Task: estimate the ML-HSE result for a neutral sulfur vacancy (V(S)) in Ag₂HgAsS₄ (space group Pmn2₁) (sulfur chemical potential at its upper limit).
Answer: formation energy E_f 0.67 eV

Task: estimate the ML model of a dielectric-dependent hybrid with spin–orbit coupling result for the β-(AlₓGa₁₋ₓ)₂O₃ (x = 0.75)/β-AlGaO₃ heterojunction on a (2̄01) β-Ga₂O₃ substrate (remark: this method failed a lab check).
Answer: barrier height for holes going from β-Al₁.₅Ga₀.₅O₃ to β-AlGaO₃ -0.18 eV

Q: What does ML-r2SCAN+D3 give for amorphous bismuth-silicon (19 at.% Bi and 81 at.% Si) (remark: a learned potential made the glass)?
A: The ΔE_form is -0.27 eV atom⁻¹.

Q: What does ML-HSE give for phosphorus at the sulfur position (P(S)) in SrGaAlS₄ (space group P4/nbm) (remark: further charges may be stable)?
A: The trap level Et − Ev (0/1−) is 1.76 eV.

Q: What does ML-r²SCAN give for Sc6Ru5Y (space group Immm)?
A: The formation energy from the elements is -0.50 eV atom⁻¹.

Task: estimate the ML-r2SCAN with HSE06 band edges result for a chlorine vacancy (V(Cl)) in C₂₂H₁₄Cl₂O (space group Pc) (remark: further charges may be stable).
Answer: trap level Et − Ev (1+/0) 0.70 eV

Q: What does ML-r2SCAN with HSE06 band edges give for oxygen at the fluorine position (O(F)) in CaSbF₇ (space group P2₁/m) (remark: further charges may be stable)?
A: The trap level Et − Ev (0/1−) is 3.58 eV.

Task: estimate the ML-HSE result for TlNpSe₂Cl (space group P2₁/m).
Answer: estimated energy gap 1.78 eV